Estimates from a network trained on simulations for possibly hypothetical materials (not calculations)

Calculations on SiC2 in R-3m with ML-r2SCAN yield a predicted minimum direct band gap of 1.3 eV.
With ML-HSE06, we obtain for aluminum orthovanadate in No. 2 a predicted minimum direct band gap of 4.8 eV.
With ML-HSE06+D3, we obtain for Sb3Al3Mo2Se13 in No. 149 a predicted minimum direct band gap of 1.4 eV.
Calculations on Tl2Fe2PdPbBr12 in No. 162 with ML-HSE06 yield a predicted minimum direct band gap of 1.7 eV.
Calculations on CsCu2CrCl8 in No. 2 with ML-HSE06 yield a predicted minimum direct band gap of 2.6 eV.
With ML-HSE06, we obtain for MnSe6F2 in No. 12 a predicted minimum direct band gap of 1.5 eV.
Calculations on SrTi2O5 in No. 12 with ML-HSE06 yield a predicted minimum direct band gap of 3.9 eV.
Calculations on Rb2LaUSe4 in No. 67 with ML-HSE06 yield a predicted minimum direct band gap of 1.1 eV.
Calculations on Sr3N2 in I222 with ML-r2SCAN yield a predicted minimum direct band gap of 0.9 eV.
With ML-r2SCAN, we obtain for Sr3Ti3O6(BO3)2 in P-62m a predicted minimum direct band gap of 2.9 eV.
With ML-HSE06, we obtain for Ba2NdY2AlO8 in P-1 (remark: 4f levels left out) a predicted minimum direct band gap of 5.4 eV.
Calculations on C6H8FeN10O2W2 in No. 15 with ML-HSE06 yield a predicted minimum direct band gap of 2.3 eV.